Rough figures, taken from calculations and perturbed at random

{"formula": "ZnO", "sg": "P6₃mc", "case": "interstitial Li diffusion, wurtzite, q = +1", "xc": "approximate r2SCAN", "energy barrier for migration along [0 0 1] [eV]": 0.31}
{"formula": "Y3Al5O12", "sg": "Ia-3d", "case": "Sb migration by the interstitial mechanism, garnet, charge +5", "xc": "approximate r2SCAN", "remark": "In r2SCAN a form with the displaced host atom further from the guest, or the host further rearranged, lies up to 0.6 eV below the lowest compact form", "migration energy (Em) for three-dimensional transport [eV]": 2.1}
{"formula": "BAs", "sg": "F4̄3m", "case": "interstitial Hf diffusion, zinc-blende, q = 0", "xc": "approximate r2SCAN", "migration energy (Em) for three-dimensional transport [eV]": 2.03}
{"formula": "GaP", "sg": "F4̄3m", "case": "interstitial K diffusion, zinc-blende, q = +1", "xc": "approximate r2SCAN", "migration energy (Em) for three-dimensional transport [eV]": 1.2}